{"compound": "CsLiTeSe", "space_group": "#156", "method": "ML-r2SCAN+rVV10", "hole mass (along c) [m_e]": 1.96}
{"compound": "Sr2Li2ZnCuP3", "space_group": "#146", "method": "ML-r2SCAN", "hole mass (along c) [m_e]": 1.58}
{"compound": "BaCaTi2O6", "space_group": "#4", "method": "ML-r2SCAN", "hole mass (along c) [m_e]": 2.79}
{"compound": "Sr2YAlAg2Te6", "space_group": "#1", "method": "ML-r2SCAN+rVV10", "hole mass (along c) [m_e]": 0.61}
{"compound": "ZnAsInI3", "space_group": "Cmcm", "method": "ML-r2SCAN+rVV10", "hole mass (along c) [m_e]": 1.13}
{"compound": "MnFe2Sb2(VO4)6", "space_group": "#148", "method": "ML-r2SCAN+U", "hole mass (along c) [m_e]": 18.8}
{"compound": "YAgSnTe3", "space_group": "#63", "method": "ML-r2SCAN+rVV10", "hole mass (along c) [m_e]": 0.68}
{"compound": "C5H9ZrO4", "space_group": "Ibam", "method": "ML-r2SCAN+rVV10", "hole mass (along c) [m_e]": 3.4}
{"compound": "C6H10Cu2Se4", "space_group": "#72", "method": "ML-r2SCAN+rVV10", "hole mass (along c) [m_e]": 1.33}
{"compound": "Sr5Y3Mn3C5O24", "space_group": "#1", "method": "ML-r2SCAN+U", "hole mass (along c) [m_e]": 9.4}
{"compound": "CsNa3TlPO6", "space_group": "C2/c", "method": "ML-r2SCAN", "hole mass (along c) [m_e]": 7.0}
{"compound": "Ba2CuAs", "space_group": "#160", "method": "ML-r2SCAN+rVV10", "hole mass (along c) [m_e]": 3.4}